Learned estimates of DFT results for real and hypothetical materials.

compound	space group	system	method	remark	result
non-crystalline aluminum germanium oxide (Ge/(Al+Ge) = 0.32)	-	-	ML-r²SCAN+rVV10	a learned potential made the glass	elastic modulus 132 GPa
NaCaIn3P4	I222	-	ML-r²SCAN+rVV10	-	compression modulus 49.6 GPa
Mg3MnS4	P2/c	(100) surface	ML-r²SCAN+rVV10	-	E$_{surf}$ 0.66 J m-2
Ca3 Hf4 O12 Sr1	Pm	missing Sr atom (v$_{\mathrm{Sr}}$), in the growth that favours it most	ML-r²SCAN with HSE06 band edges	further charges may be stable	formation energy with the Fermi level at midgap -0.15 eV